{"compound": "La5Si3/SiGe(100) metal-semiconductor junction", "method": "ML-r2SCAN meta-GGA", "interfacial energy [J m⁻²]": -0.22}
{"compound": "CoSn2/β-Ga2O3(010) metal-semiconductor junction", "method": "ML-r2SCAN meta-GGA", "interfacial energy [J m⁻²]": 1.26}
{"compound": "LaPd5 on InGaAs2(001)", "method": "ML-r2SCAN meta-GGA", "interfacial energy [J m⁻²]": -0.17}
{"compound": "ErS/H-terminated diamond(100) metal-semiconductor junction", "method": "ML-r2SCAN meta-GGA", "interfacial energy [J m⁻²]": 0.86}
{"compound": "LaGe/AlGaSb2(001) metal-semiconductor junction", "method": "ML-r2SCAN meta-GGA", "interfacial energy [J m⁻²]": -0.25}
{"compound": "Pd2Si/ZnTe(001) metal-semiconductor junction", "method": "ML-r2SCAN meta-GGA", "interfacial energy [J m⁻²]": 1.01}
{"compound": "ErAs/CdSe(0001) metal-semiconductor junction", "method": "ML-r2SCAN meta-GGA", "interfacial energy [J m⁻²]": -0.58}
{"compound": "Nb4N5 on 6H-SiC(0001)", "method": "ML-r2SCAN meta-GGA", "interfacial energy [J m⁻²]": 0.71}
{"compound": "Mo3Ga/β-Ga2O3(100) metal-semiconductor junction", "method": "ML-r2SCAN meta-GGA", "interfacial energy [J m⁻²]": 1.93}
{"compound": "Ni3B/c-BN(001) metal-semiconductor junction", "method": "ML-r2SCAN meta-GGA", "interfacial energy [J m⁻²]": 4.10}
{"compound": "VRh/GaAs(100) metal-semiconductor junction", "method": "ML-r2SCAN meta-GGA", "interfacial energy [J m⁻²]": 0.53}
{"compound": "WIr/AlN(000-1) metal-semiconductor junction", "method": "ML-r2SCAN meta-GGA", "interfacial energy [J m⁻²]": 2.80}